Surrogate-model predictions

tetragonal strontium titanium trioxide, Ba(Sr)–Ga(Ti)
functional: ML-HSE06
binding energy (positive if they attract) (Ba_Sr(0) + Ga_Ti(+1) → Ba_Sr–Ga_Ti(+1)): 0.01 eV

argutite (germanium(IV) oxide), Nb(Ge)–Na(i)
functional: ML-estimated HSE06
binding energy (positive if they attract) (between neutral defects): -0.21 eV

AlN [P63mc], Cd migration by the interstitial mechanism, wurtzite, charge +2
functional: ML-estimated HSE06
migration barrier: 0.98 eV

4H-carborundum, Pd(Si)–Ti(Si)
functional: ML-HSE06
binding energy (positive if they attract) (between neutral defects): 0.14 eV

Ir (iridium), vacancy-assisted diffusion of substitutional silver on iridium sites
functional: ML-predicted r2SCAN
migration barrier: 2.47 eV

Ge (germanium), vacancy-assisted diffusion of substitutional silicon on germanium sites, +1 charge state
functional: ML-estimated r2SCAN
migration barrier: 1.12 eV

zircon-type hafnium(IV) silicate, Ni(Hf)–W(Hf)
functional: surrogate HSE06
binding energy (positive if they attract) (between neutral defects): 4.36 eV

rutile titanium(IV) oxide [P42/mnm, No. 136], iron diffusing interstitially, +1 charge state
functional: ML-HSE06
migration barrier: 0.65 eV

GaAs (gallium monoarsenide), Cu(Ga)–Fe(Ga)
functional: surrogate HSE06
binding energy (positive if they attract) (Cu_Ga(-2) + Fe_Ga(0) → Cu_Ga–Fe_Ga(-2)): 0 eV

zinc-blende SiGe [F-43m, No. 216], B(Si)–Lu(Ge), an ordered alloy
functional: ML-HSE06
binding energy (positive if they attract) (Fermi level at mid-gap): 0.13 eV

GaN (gallium mononitride), Ta(Ga)–H(i)
functional: estimated HSE06
binding energy (positive if they attract) (Ta_Ga(0) + H_i(+1) → Ta_Ga–H_i(+1)): 1.51 eV

low quartz (silicon(IV) oxide), Al(Si)–Ga(O)
functional: ML-estimated HSE06
remark: shallow levels aren't counted
transition level above valence band (+4/+3): 0.86 eV

zinc-blende boron monoarsenide [F-43m, No. 216], vacancy-assisted diffusion of substitutional lanthanum on boron sites, +1 charge state
functional: ML-predicted HSE06
migration barrier: 4.26 eV

C [Fd-3m], Re on C's site next to a vacancy of C
functional: ML-HSE06
remark: shallow levels aren't counted
transition level above valence band (-1/-2): 5 eV

bixbyite In2O3 [Ia-3], Mn on In's site next to Nb on In's site
functional: ML-HSE06
binding energy (positive if they attract) (between neutral defects): 0.24 eV

β-gallium sesquioxide, Ge(Ga)–Zn(Ga)
functional: ML-HSE06
binding energy (positive if they attract) (Ge_Ga(+1) + Zn_Ga(+1) → Ge_Ga–Zn_Ga(+2)): -0.19 eV